Approximate values from a learned model for materials that may not exist (not calculations).

With ML-r²SCAN+rVV10, we obtain for ThHTeBr in R3m an estimated E_g of 2.34 eV.
Calculations on a neutral yttrium vacancy in Y3GaN2 in P63/mmc (yttrium-rich environment) with ML-r2SCAN meta-GGA yield an energy of formation of 3.63 eV.
Calculations on the In0.25Ga0.75As0.8125P0.1875/InxGa1−xAs (x = 0.5) heterojunction, coherently strained to (001)-oriented GaAs with ML-HSE06 + spin-orbit coupling (remark: this method failed a lab check) yield a valence band offset E_v(In0.25Ga0.75As0.8125P0.1875) − E_v(In0.5Ga0.5As) of -0.18 eV.
With ML-r2SCAN meta-GGA, we obtain for Ca5Si3 on AlGaN2(0001) an interfacial energy of 0.84 J m-2.
Calculations on the (101) surface of Cu3InTe4 in P-4m2 with ML-r2SCAN meta-GGA yield a surface energy per unit area of 0.38 J m-2.
Calculations on HfSiS(001) on top of InGaSb2(001) [zincblende (100)] with ML-r²SCAN+rVV10 with HSE06 band edges (remark: this method failed a lab check) yield a Schottky barrier to the conduction band of 0.39 eV.
Calculations on a bismuth vacancy in Bi2ErO4I in P4/mmm (optimal growth conditions for forming the defect) with ML-r²SCAN with HSE06 band edges (remark: further charges may be stable) yield a formation energy (E_F = E_g/2) of 3.08 eV.
Calculations on the Ta3Si(1 1 0) surface in I-4 with ML-r2SCAN meta-GGA yield a surface energy per unit area of 2.48 J m-2.
Calculations on a B0.8Hf0.2O1.37N0.15/Si stack with ML-r²SCAN with hybrid band edges (remark: a learned potential made the glass; this method failed a lab check) yield a conduction band offset (CBO, B0.8Hf0.2O1.37N0.15 relative to Si) of 2.58 eV.
With ML-r2SCAN meta-GGA, we obtain for the PbPd2Ac(1 0 0) surface in Pmma a surface energy per unit area of 0.78 J m-2.
Calculations on Ca2In on α-Ga2O3(0001) with ML-r²SCAN with HSE06 band edges (remark: this method failed a lab check) yield a Schottky barrier to the conduction band of 0.08 eV.
Calculations on the WSc2BiO8(1 1 1) surface in Cmmm with ML-r2SCAN meta-GGA yield a work function Φ of 5.76 eV.